Surrogate-model predictions

Within estimated HSE06, a complex of Bi on the C site and P replacing a C atom in diamond (remark: shallow levels aren't counted) is found to have a +1/0 thermodynamic level below the CBM of 3.17 eV. Interstitially diffusing Mn with charge +3 in SiC (3C) was studied in ML-r2SCAN, where its migration energy equals 3.23 eV. Within ML-HSE06, a V_Ga vacancy beside a Mn_Ga substitution in beta-Ga2O3 (space group C2/m) is found to have a stabilization energy of the pair in Mn_Ga(0) + v_Ga(-2) → Mn_Ga–v_Ga(-2) of 0.92 eV. The Be_i defect in the first coordination shell of the K interstitial in rutile TiO2 (space group P42/mnm) was studied in ML-predicted HSE06, where its binding energy in the neutral charge state equals -0.05 eV.